Estimates, from a fitted model

Columns: ML-estimated band-gap energy [eV]; ML-estimated hardness H [HV]; ML-estimated bulk modulus [gigapascals]; ML-estimated static dielectric constant
Cu0.4H7C5N5OCl1.6 2.70 177 12.5 4.04
TiAg6.8Cu1.2S6 [Pna21] 1.13 120 59 15.6
Al0.2Cd0.8N 1.15 555 119 15.1
CdGa1.92Al0.08S4 3.46 312 48.0 8.9
CsPbI2.5Cl0.5 [Pnma] 1.96 45.6 13.4 18.2
EuO2As2 1.31 428 52 14.0
EuBaGeS4 2.37 215 38.6 10.8
Bi2Te0.25Se2.75 0.35 121 41.2 101